{"compound": "Cs5RhPbCl8", "space_group": "C2/m", "method": "ML-r2SCAN+rVV10", "conduction-band effective mass [mₑ]": 4.2}
{"compound": "SmAlTeO6", "space_group": "P312", "method": "ML-r²SCAN", "conduction-band effective mass [mₑ]": 0.59}